Rough figures, taken from calculations and perturbed at random

We ran approximate HSE06 on a complex of magnesium replacing a hafnium atom and substitutional niobium on the hafnium sublattice in monoclinic HfO2 and found that its ε(-2/-3) above the valence band maximum is 5.09 eV. We ran approximate HSE06 on interstitial fluorine beside beryllium at a silicon site in 4H-SiC (remark: Be_Si–F_i can rearrange into a lower defect) and found that its transition level above valence band (-1/-3) is 2.72 eV. When Sc replacing a Hf atom in HfZrO4 (space group Pc) (an ordered alloy) is calculated with approximate HSE06, the 0/-1 level, VBM-referenced is 1 eV. We ran approximate HSE06 on a nearest-neighbor pair of Y in place of one Zr atom and C replacing an O atom in monoclinic ZrO2 (space group P21/c) and found that its transition level for +3/+2 relative to the VBM is 2.54 eV. When Mg substituting for B paired with a single B vacancy at nearest-neighbour distance in c-BN is calculated with approximate HSE06 (remark: Mg_B–v_B can rearrange into a lower defect), the transition level for -2/-3 relative to the VBM is 3.14 eV. We ran approximate HSE06 on N substituting for O directly beside N substituting for O in periclase (MgO) and found that its +3/+2 charge-state transition energy above the VBM is 1.54 eV. We ran approximate HSE06 on C at an O site next to N in place of one O atom in sapphire (Al2O3) and found that its (+1/0) level measured from the valence band maximum is 3.61 eV.